Task: estimate the ML-hybrid DFT (HSE06) result for Mo11FeP24 in C2.
Answer: predicted bandgap energy 0.0 eV

Q: What does ML-GW (G0W0 from r2SCAN) give for Zr2GeO6 in P4_2/nmc?
A: The predicted bandgap energy is 6.2 eV.

Task: estimate the ML-DD-RSH-CAM with spin-orbit coupling result for Be2PN3 in Cmc21.
Answer: predicted bandgap energy 7.2 eV

Q: What does ML-hybrid DFT (HSE06) give for Sc6PdS4 in P3m1?
A: The predicted bandgap energy is 0.0 eV.

Task: estimate the ML-hybrid DFT (HSE06) result for K2HAsO3 in Pnma.
Answer: predicted bandgap energy 6.0 eV

Q: What does ML-DD-RSH-CAM with spin-orbit coupling give for MgCdThS4 in Imma?
A: The predicted bandgap energy is 3.2 eV.

Q: What does ML-DD-r2SCANH with spin-orbit coupling give for As4Ge3O12 in P-1?
A: The predicted bandgap energy is 6.5 eV.

Task: estimate the ML-evGW0 result for Ba2CdSe3 in Pnma.
Answer: predicted bandgap energy 3.3 eV

Task: estimate the ML-hybrid DFT (HSE06) result for Li2CdZn2Ge3P4S4 in P-4.
Answer: predicted bandgap energy 2.4 eV

Task: estimate the ML-evGW0 result for Ga2W3O10(TeO3)2 in C2/c.
Answer: predicted bandgap energy 5.1 eV

Task: estimate the ML-hybrid DFT (HSE06) result for Na5PuO6 in C2.
Answer: predicted bandgap energy 3.5 eV

Task: estimate the ML-hybrid DFT (HSE06) result for B2OF6 in P21.
Answer: predicted bandgap energy 7.3 eV

Q: What does ML-hybrid DFT (HSE06) give for Ra7Ge3Pb28Se37S in P63?
A: The predicted bandgap energy is 1.5 eV.

Task: estimate the ML-hybrid DFT (HSE06) result for YZnSiBO6 in Pca2_1.
Answer: predicted bandgap energy 5.9 eV

Task: estimate the ML-hybrid DFT (HSE06) result for Hg2SeS in P-4m2.
Answer: predicted bandgap energy 0.1 eV

Q: What does ML-hybrid DFT (HSE06) give for Sr2Pa2O7 in Imma?
A: The predicted bandgap energy is 4.7 eV.

Task: estimate the ML-hybrid DFT (HSE06) result for Rb3Cu3As2 in R-3m.
Answer: predicted bandgap energy 2.0 eV

Task: estimate the ML-DD-r2SCANH with spin-orbit coupling result for Y3O3TeCl in R3m.
Answer: predicted bandgap energy 1.9 eV

Task: estimate the ML-hybrid DFT (HSE06) result for PbPdCl4 in Pbam.
Answer: predicted bandgap energy 2.6 eV

Q: What does ML-hybrid DFT (HSE06) give for RbNaMgPdO4 in Pca2_1?
A: The predicted bandgap energy is 2.6 eV.

Task: estimate the ML-hybrid DFT (HSE06) result for Ca5ScN5 in C2/m.
Answer: predicted bandgap energy 0.5 eV

Q: What does ML-hybrid DFT (HSE06) give for K3CeY6AgS13 in Pmn2_1?
A: The predicted bandgap energy is 1.6 eV.

Q: What does ML-hybrid DFT (HSE06) give for C11H12ClFN2O2 in P-1?
A: The predicted bandgap energy is 4.0 eV.

Task: estimate the ML-hybrid DFT (HSE06) result for Ba2LaYMg34 in R3m.
Answer: predicted bandgap energy 0.0 eV

Task: estimate the ML-hybrid DFT (HSE06) result for CsAgF5 in Immm.
Answer: predicted bandgap energy 1.4 eV

Q: What does ML-hybrid DFT (HSE06) give for CaAg2SP in P4/nmm?
A: The predicted bandgap energy is 0.0 eV.

Task: estimate the ML-GW (G0W0 from r2SCAN) result for SrTi2O5 in C2.
Answer: predicted bandgap energy 3.9 eV

Q: What does ML-hybrid DFT (HSE06) give for PbMg39O40 in C2/m?
A: The predicted bandgap energy is 4.1 eV.

Task: estimate the ML-GW (G0W0 from r2SCAN) result for Ga3Ta12SbO36 in R3.
Answer: predicted bandgap energy 4.4 eV

Q: What does ML-hybrid DFT (HSE06) give for In3Ga5O12 in Ia-3d?
A: The predicted bandgap energy is 3.4 eV.

Task: estimate the ML-hybrid DFT (HSE06) result for Sr2Ga2O2Se3 in Pnma.
Answer: predicted bandgap energy 3.0 eV

Task: estimate the ML-hybrid DFT (HSE06) result for Mg4H2S6O25 in P-3.
Answer: predicted bandgap energy 8.0 eV